Machine-learning estimates, not calculations

{"compound": "cubic TbHg (100) deposited on cubic Sc3InN (110)", "method": "ML-r2SCAN+rVV10", "work of separation [J/m²]": 2.45}
{"compound": "Cmcm BaPdS2(110) on Cmc21 SrBi2Ta2O9(110)", "method": "ML-r2SCAN+rVV10", "work of separation [J/m²]": 0.88}